# ML estimates for possibly hypothetical materials

Within ML-r2SCAN+rVV10, Sn2CO2 (P21/m) is found to have a mass density of 5.6 g cm⁻³.
Ca<sub>2</sub>MgAl<sub>15</sub>Pd<sub>9</sub> (Fm-3m) was studied in ML-r2SCAN, where its volume per atom equals 17 A^3/atom.